Machine-learning estimates for materials that may not exist (not calculations):

Calculations on a germanium-on-antimony substitution in HfZr2Pt4Sb4 [I-42m] with ML-DD-RSH-CAM (remark: further charges may be stable) yield a transition level above valence band (0/-1) of 0.06 eV. Calculations on a manganese-on-gallium substitution in ordered GaSb0.5P0.5 [P-4m2] with ML-r2SCAN with HSE06 band edges (remark: further charges may be stable) yield a transition level above valence band (0/-1) of 0.22 eV. Calculations on H on F's site in Cs2AgMg2F7 [I4/mmm] with ML-HSE (remark: further charges may be stable) yield a transition level above valence band (0/-1) of 3.52 eV. With ML-r2SCAN with HSE06 band edges, we obtain for an iron-on-tin substitution in kesterite CZTS (remark: further charges may be stable) a transition level above valence band (0/-1) of 0.47 eV.